Learned estimates of DFT results (not first-principles results):

Ba3In2Te2S4 (space group Imm2), interstitial Sn by ML-r2SCAN+rVV10, against HSE06's band edges -> depth of the defect's deepest level from the nearer band edge 0.9 eV
CaSiO3 (space group P21/c), interstitial S by ML-r2SCAN, against HSE06's band edges -> depth of the defect's deepest level from the nearer band edge 2.7 eV
monoclinic Al₂SnO₄ (space group Cm), O monovacancy by ML-r2SCAN, against HSE06's band edges -> depth of the defect's deepest level from the nearer band edge 1.7 eV
MgAl2GeN4 (space group I-42m), interstitial Co by ML-r2SCAN, against HSE06's band edges -> depth of the defect's deepest level from the nearer band edge 1.7 eV
tetragonal ordered BeSe₀.₇₅S₀.₂₅ (space group I4̄2m), Bi on the Se site by ML-r2SCAN, against HSE06's band edges -> depth of the defect's deepest level from the nearer band edge 1.7 eV
monoclinic Y₂Al₃MoN₇ (space group C2/c), interstitial S by ML-r2SCAN, against HSE06's band edges -> depth of the defect's deepest level from the nearer band edge 1.1 eV
orthorhombic BaZn₂O₃ (space group Cmc2₁), interstitial H by ML-r2SCAN, against HSE06's band edges -> depth of the defect's deepest level from the nearer band edge 0.40 eV
trigonal Cd₃Te₂O (space group P3m1), Y on the Cd site by ML-r2SCAN+rVV10, against HSE06's band edges -> depth of the defect's deepest level from the nearer band edge 0.10 eV